| formula | space group | functional | cohesive energy E_c [eV per atom] |
|---|---|---|---|
| AuRh2Pt2 | C2/m, no. 12 | ML-DFT (r2SCAN) | 5.1 |
| CaNiPdSi2 | I-4m2, no. 119 | ML-DFT (r2SCAN) | 4.7 |
| CsIr3O6 | P-31m, no. 162 | ML-DFT (r2SCAN) | 4.9 |
| Sc4AlZnSi3Ag2 | Pmma, no. 51 | ML-DFT (r2SCAN) | 4.3 |
| Ir7Zn5C3 | Pmma, no. 51 | ML-DFT (r2SCAN) | 5.4 |
| FePd7Ca4 | P-3m1, no. 164 | ML-DFT (r2SCAN) | 4.1 |
| PtAlIrO6 | P-31c, no. 163 | ML-DFT (r2SCAN) | 5.1 |
| Cs2Y6ZrPt3O15 | P21/c, no. 14 | ML-DFT (r2SCAN) | 6.3 |
| Zn4In2Cu7Sn2Pt9 | P-1 | ML-DFT (r2SCAN) | 4.3 |
| AcSeO | Pnma, no. 62 | ML-DFT (r2SCAN) | 5.8 |
| MnNiO6 | P1, no. 1 | ML-r2SCAN+rVV10 | 4.1 |
| Cs3Al2AuSb2 | R-3m | ML-r2SCAN+rVV10 | 2.9 |
| Y6W2O15 | R-3c, no. 167 | ML-DFT (r2SCAN) | 7.1 |
| Cd2TiSe4 | Pnnm | ML-r2SCAN+rVV10 | 3.5 |
| Sr2PtSnO6 | P21/c, no. 14 | ML-DFT (r2SCAN) | 5.0 |
| RbKZnPb | Amm2, no. 38 | ML-DFT (r2SCAN) | 1.7 |
| V2Co2B7Ru | P4/nmm | ML-DFT (r2SCAN) | 6.2 |
| ThSc6O12 | R-3, no. 148 | ML-DFT (r2SCAN) | 7.0 |
| CsK2Ca3As3O12 | P-1, no. 2 | ML-DFT (r2SCAN) | 4.7 |
| Zn4CN4 | I-4, no. 82 | ML-DFT (r2SCAN) | 3.8 |
| Ca(NO3)F | I212121, no. 24 | ML-r2SCAN+rVV10 | 4.7 |
| Fr2AgF3 | Immm | ML-DFT (r2SCAN) | 3.4 |
| Hf2PdPt | Amm2, no. 38 | ML-DFT (r2SCAN) | 6.6 |
| Ni2PtAl | P-62m, no. 189 | ML-DFT (r2SCAN) | 5.2 |
| NpTi3Nb6Zn3P6 | P63/mmc, no. 194 | ML-r2SCAN+rVV10 | 5.5 |
| Ac2AsH2Br | P-3m1 | ML-DFT (r2SCAN) | 4.1 |
| C15H9ICrO3 | P21, no. 4 | ML-r2SCAN+rVV10 | 5.3 |
| Mo3Te3S | R-3, no. 148 | ML-DFT (r2SCAN) | 4.2 |
| V2Pd3Au6 | C2/m | ML-DFT (r2SCAN) | 4.0 |
| BiTaRh2Sn2 | Fmm2, no. 42 | ML-DFT (r2SCAN) | 5.0 |
| AgSe | I4/mcm, no. 140 | ML-DFT (r2SCAN) | 2.7 |
| MgTeO4 | P2/c | ML-DFT (r2SCAN) | 4.3 |